Estimates, from a fitted model

Table. ML-estimated band gap [electron volts].
Ba0.2Sr0.8TiAs2O8 (C2/m) = 3.18
Rb₀.₂Cs₀.₈Cl (Pm3̄m) = 7.98
Sc₅Nd₃O₁₂ = 5.48
KGe₂P₃ = 1.47
VPSe₂O₈ = 2.57
O₆SV₂ = 1.55
Tb₂K₂As₂Se₉ = 1.64
Fe0.96Ru0.04P2 = 0.34
Cs₂Se (cesium selenide) = 3.26
NaIn₀.₉₂Ga₀.₀₈S₂ = 2.81
NdF₀.₇Cl₀.₃O = 5.29
GaCu₀.₃Ag₀.₇S₂ = 2.49
SrHg₀.₉₅Cd₀.₀₅SnS₄ = 2.64
As0.02P0.98 = 0.46
Na₀.₀₈Li₀.₉₂CuP₃O₉ = 3.60
Ge₃Bi₂.₈₈Gd₀.₁₂O₁₀.₅ = 3.68
PrLiS₂ = 2.87
Eu₂SmK₂H₉ = 1.80
Cd₀.₇₅Cu₀.₂Te₃.₇₆As₂.₁Se₀.₂₄ = 0.69
Li2ZnSn0.05Ge0.95Se4 = 2.05
In₀.₅₈Ga₀.₄₂N = 1.66
Li₁₂P₄O₁₃ = 8.07
Bi₂Mo₀.₉₈O₆W₀.₀₂ = 2.52
GaInCd₅Te₈ = 1.40
Al₄H₁₉Cs₁₉Hg₇N₄Se₁₉ = 2.29
CdNd₂O₄ (I4̄3d) = 3.75
HgEr₂CaS₅ = 2.25
SnRbBr₂Cl (Pm3̄m) = 2.11
O6Rb2SnTe = 3.11
Al2FeTe4 = 1.43
Mo₀.₈₂W₀.₁₈S₀.₁₄Se₁.₈₆ = 1.57
NiBaSeO = 0.77